| formula | space group | system | functional | remark | result |
|---|---|---|---|---|---|
| Mn solute in Mo at 550 K | - | - | ML-r²SCAN | - | ΔG_seg (bulk → GB) -0.40 eV |
| cubic cesium potassium antimonide | - | oxygen incorporated on the antimony sublattice (OSb) | ML-HSE06 | further charges may be stable | (0/+) thermodynamic transition level above the valence band edge 0.99 eV |
| junction between GaSb and In₀.₅₆₂₅Al₀.₄₃₇₅As on a (110) InP substrate | - | - | ML-HSE06+SOC | this method failed a lab check | conduction-band offset (second layer minus the first layer) -0.28 eV |
| AgCuIn₂S₄ (silver copper indium sulfide) | I4̄2m, No. 121 | - | ML-r²SCAN+rVV10 | - | direction-averaged coefficient of linear thermal expansion (CLTE) at room temperature 6.3 ppm/K |
| Ti₃Cu₄Pd₁₄Se₂₉ (titanium copper palladium selenide) | R3, No. 146 | - | ML-r²SCAN | - | predicted band gap 0.00 eV |
| glassy Si₀.₃₉Te₀.₃₄Ti₀.₁₈Al₀.₀₉O₁.₉₆ | - | - | ML-r²SCAN with HSE06's shift | a learned potential made the glass; this method failed a lab check | predicted Tauc gap 3.93 eV |
| InAs0.3125P0.6875/In0.0625Ga0.9375As0.3125Sb0.6875 on InP(001) | - | - | ML-HSE06+SOC | this method failed a lab check | valence-band offset (first layer minus the second layer) -0.83 eV |
| Tl₂SiS₃ | Cc, No. 9 | vacancy on the silicon sublattice (VSi) | ML-r²SCAN with HSE06 band edges | further charges may be stable | (0/+) thermodynamic transition level above the valence band edge 0.46 eV |
| La₆PuWO₁₅ (lanthanum plutonium tungsten oxide) | P2₁, No. 4 | (1 0 2)-oriented surface | ML-r²SCAN | - | r²SCAN adsorption energy of O 2.18 eV |
| NiEu₂F₈ (nickel europium fluoride) | P2₁/c, No. 14 | - | ML-r²SCAN | - | high-frequency dielectric constant 2.91 |
| glassy Hf₀.₅₇Nb₀.₃₅Ba₀.₀₈O₂.₁ | - | - | ML-r²SCAN+rVV10 | a learned potential made the glass | formation energy relative to the pure elements -3.39 eV atom⁻¹ |
| NiRhCuGe (nickel rhodium copper germanide) | F4̄3m, No. 216 | interchange of one Rh atom and one Ge atom, charge: 0 | ML-r²SCAN | - | ΔE for site exchange of a nearby atom pair 1.27 eV |